According to ML-r²SCAN, Ba2(AsO4)F (C2/c) has a hole mass of 8.6 m_e.
According to ML-r²SCAN, KHgBr3 (R-3, #148) has a bulk modulus of 17.0 GPa.
According to ML-r2SCAN+rVV10 with HSE06 band edges, Fm-3m NaF(100) on P2/c NiWO4(010) has a valence offset (film less substrate) of -2.44 eV.
At the ML-r2SCAN with HSE06 band edges level, Ag3In on GaN(10-10) (remark: this method failed a lab check) shows an electron barrier of 1.24 eV.